| compound | symmetry | functional | CBM effective mass [mₑ] |
|---|---|---|---|
| orthorhombic manganese molybdenum oxide (MnMoO₄) | Cmcm | ML-r2SCAN+U | 5 |
| monoclinic Rb₃BaBi(V₂O₇)₂ | P2₁ | ML-r²SCAN | 10 |
| RbTl2InCl6 | Fm-3m | ML-r2SCAN+rVV10 | 0.7 |
| RbBe2AlS4 | I-42m | ML-r²SCAN | 0.5 |
| Ca7Tl2SiS2O14 | R-3m | ML-r²SCAN | 1.1 |
| Au3S3BrCl2O9 | R-3 | ML-r2SCAN+rVV10 | 1.8 |
| orthorhombic potassium terbium zinc telluride (KTbZnTe₃) | Cmcm | ML-r2SCAN+rVV10 | 0.5 |
| monoclinic KEuPS₄ | P2₁/m | ML-r2SCAN+rVV10, without spin-orbit coupling, over all directions | 0.8 |
| BaMn3S4 | P3121 | ML-r2SCAN+rVV10 | 2.2 |
| tetragonal lithium cesium chromium fluoride (LiCs₂CrF₆) | P4mm | ML-r2SCAN+U | 9 |
| triclinic C₁₆H₁₉BrO₃S | P1̄ | ML-r2SCAN+rVV10 | 8 |
| cubic K₄CdGa₁₂Sb₆P₄ | I4̄3m | ML-r2SCAN+rVV10 | 0.15 |
| orthorhombic neodymium yttrium oxide (Nd₅Y₃O₁₂) | I2₁2₁2₁ | ML-r²SCAN | 0.6 |
| orthorhombic Ca₂Sn | - | ML-r²SCAN | 0.3 |
| monoclinic potassium hafnium thallium fluoride (KHf₂Tl₃F₁₂) | C2/m | ML-r²SCAN | 1.0 |
| orthorhombic copper magnesium platinum oxide (CuMgPtO₄) | C222₁ | ML-r²SCAN | 6 |
| monoclinic Tl₂Mo₃O(PO₄)(P₂O₇)₂ | P2₁/m | ML-r2SCAN+U | 7 |
| RbTlIr2Se4 | P-6m2 | ML-r2SCAN+rVV10 | 0.4 |
| rhombohedral Si₂₁H₂₁ClGe | R3 | ML-r2SCAN+rVV10 | 1.1 |
| orthorhombic calcium titanium tin oxide (CaTi₂SnO₆) | Amm2 | ML-r²SCAN | 1.5 |
| monoclinic C₅H₅N₆NaO | P2₁/c | ML-r2SCAN+rVV10 | 8 |
| cubic CdIn₂Se₃S | Fd3̄m | ML-r²SCAN | 0.12 |
| monoclinic Ir₂As₂TeSe | P2₁ | ML-r2SCAN+rVV10 | 0.8 |
| BeIn2O4 | Fd-3m | ML-HSE06 with spin-orbit coupling where it matters, over all directions | 0.3 |